# Approximate values from a learned model for known or invented materials

We ran ML-HSE on Na6Ca3Ta8Cu2Sn2O31 (P3m1) and found that its estimated bandgap is 2.36 eV. We ran ML-DD-RSH-CAM with spin-orbit coupling on Ba6Mg4TaW3O22 (P-1) and found that its estimated bandgap is 2.42 eV. When CuCd7As16 (I222) is calculated with ML-HSE, the estimated bandgap is 0.05 eV. We ran ML-HSE on Hf12Zn3Bi14Pt8Rh3 (P1) and found that its estimated bandgap is 0.00 eV. When RbK2Gd(AsO4)2 (P-3m1) is calculated with ML-HSE, the estimated bandgap is 5.89 eV. We ran ML-HSE on CsK2VSe4 (Pnma) and found that its estimated bandgap is 2.14 eV. We ran ML-HSE on AgZnPO4 (P21/c) and found that its estimated bandgap is 3.62 eV. We ran ML-HSE on GeCr2O4 (Fd-3m) and found that its estimated bandgap is 2.27 eV.